Machine-learning estimates, not calculations

ML-estimated r2SCAN+rVV10 run on P63/mmc Ti(0001) on Pnma Cr3C(010) finished: W_sep = 5.69 J m-2
ML-estimated r2SCAN+rVV10 run on tetragonal GeO₂ (100)/Ba₃V₂O₈ (011̄5) finished: W_sep = 0.75 J m-2
ML-estimated r2SCAN+rVV10 run on Fm-3m ThSe(100) on Cmcm ZrSi(010) finished: W_sep = 1.61 J m-2
ML-estimated r2SCAN+rVV10 run on P4/mmm Ba2Nb5O9(001) on Fm-3m GeTe(110) (remark: this method failed a lab check: work of separation) finished: W_sep = 1.08 J m-2
ML-estimated r2SCAN+rVV10 run on Mo₅Si₃ (100)/LaSe (100) finished: W_sep = 2.32 J m-2
ML-estimated r2SCAN+rVV10 run on Zr₅Al₃C (101̄0)/LaCuOS (001) (remark: this method failed a lab check: work of separation) finished: W_sep = 2.48 J m-2
ML-estimated r2SCAN+rVV10 run on In (101)/cubic perovskite-type SrVO₃ (110) (remark: this method has passed no lab check, and failed one on pairs that react) finished: W_sep = 0.65 J m-2
ML-estimated r2SCAN+rVV10 run on LaPt₂ (110)/ScB₂ (0001) finished: W_sep = 4.1 J m-2
ML-estimated r2SCAN+rVV10 run on ZrTe (101̄0)/Ta₂Se (001) finished: W_sep = 0.36 J m-2
ML-estimated r2SCAN+rVV10 run on Rh (111)/MnP-type NiSi (111) (remark: this method has passed no lab check, and failed one on pairs that react) finished: W_sep = 4.7 J m-2
ML-estimated r2SCAN+rVV10 run on Fd-3m Ge(110) on I-43m Li3NbO4(110) finished: W_sep = 0.6 J m-2
ML-estimated r2SCAN+rVV10 run on PdTe (101̄1)/Sr₃SiO (100) (remark: this method failed a lab check: work of separation) finished: W_sep = 1.52 J m-2